# Estimates from a network trained on simulations for possibly hypothetical materials (not simulated directly)

We ran ML-DFT-HSE06 on Cu₂CaBa₂Bi₂O₈ (I4/mmm, #139) and found that its effective mass of electrons is 0.66 m_e.

We ran ML-DFT-r2SCAN on ZnScAsO(103) surface (P4/nmm, #129) (from the bulk band edges) and found that its ionization energy is 4.28 eV.